PbAl2Zr2O8 in P-3; ML-r2SCAN shifted to the HSE06 gap; index of refraction at 589 nm: 1.9
trigonal KAgSO₄ in #159; ML-r2SCAN shifted to the HSE06 gap; index of refraction at 589 nm: 1.6
orthorhombic ZrAlPb₂F₁₁ in #38; ML-r2SCAN shifted to the HSE06 gap + spin-orbit coupling; index of refraction at 589 nm: 1.7
orthorhombic BaTiOF₄ in #57; ML-r2SCAN shifted to the HSE06 gap; index of refraction at 589 nm: 1.7
monoclinic Nb₃VO₁₀ in #15; ML-r2SCAN shifted to the HSE06 gap; index of refraction at 589 nm: 2.3
triclinic Ge₈H₁₁Br₂BPtSe in #2; ML-r2SCAN+rVV10 shifted to the HSE06 gap; index of refraction at 589 nm: 2.9
orthorhombic RbMg₄P₃ in #63; ML-r2SCAN shifted to the HSE06 gap + spin-orbit coupling; index of refraction at 589 nm: 2.8
monoclinic Fe₄O(PO₄)₂ in #14; ML-r2SCAN+U shifted to the HSE06 gap; index of refraction at 589 nm: 1.8
monoclinic BaAgAsO₄ in #4; ML-r2SCAN shifted to the HSE06 gap; index of refraction at 589 nm: 1.8
monoclinic MnTl₂F₆ in #15; ML-r2SCAN+U shifted to the HSE06 gap; index of refraction at 589 nm: 1.9
hexagonal SrCaPa₂Bi₂Se₁₀ in #194; ML-r2SCAN+rVV10 shifted to the HSE06 gap; index of refraction at 589 nm: 3.5
cubic MgMoO₄ in #226; ML-r2SCAN shifted to the HSE06 gap; index of refraction at 589 nm: 1.9
orthorhombic ScInSr₂Te₅ in #36; ML-r2SCAN+rVV10 shifted to the HSE06 gap; index of refraction at 589 nm: 3.4
rhombohedral AgPO₃ in #160; ML-r2SCAN shifted to the HSE06 gap; index of refraction at 589 nm: 1.7
hexagonal Sb₄As₂Se₅O₁₀ in #194; ML-r2SCAN shifted to the HSE06 gap; index of refraction at 589 nm: 2.4
monoclinic CsAgTe₂ in #12; ML-r2SCAN+rVV10 shifted to the HSE06 gap; index of refraction at 589 nm: 2.9
trigonal Li₃NaBe₂H₈ in #164; ML-r2SCAN shifted to the HSE06 gap; index of refraction at 589 nm: 1.7
monoclinic MnBr₂Cl₂ in #15; ML-r2SCAN+U+rVV10 shifted to the HSE06 gap; index of refraction at 589 nm: 1.9
tetragonal Zn₂SnSe₄ in #121; ML-r2SCAN shifted to the HSE06 gap; index of refraction at 589 nm: 3.0
cubic ordered InSb₀.₁₂₅As₀.₈₇₅ in #216; ML-r2SCAN shifted to the HSE06 gap; index of refraction at 589 nm: 3.9
Sr3O2S in Pm; ML-r2SCAN+rVV10 shifted to the HSE06 gap; index of refraction at 589 nm: 2.0
triclinic Li₂MoTe₃ in #1; ML-r2SCAN shifted to the HSE06 gap; index of refraction at 589 nm: 3.1
Li2FeW2O8 in P-1; ML-r2SCAN+U shifted to the HSE06 gap; index of refraction at 589 nm: 2.3
rhombohedral FrPaF₆ in #148; ML-r2SCAN shifted to the HSE06 gap; index of refraction at 589 nm: 1.5